Rough figures, taken from calculations and perturbed at random

At the approximate HSE06 level, a B atom occupying a Si site paired with Sc replacing a Si atom in 4H-SiC shows a binding energy (positive if they attract) (Fermi level at the conduction band's bottom) of -0.16 eV. At the approximate HSE06 level, a single Al atom replacing Si and interstitial Na side by side in diamond cubic Si (Fd-3m) shows a binding energy at E_F = the conduction band's bottom of 0.97 eV.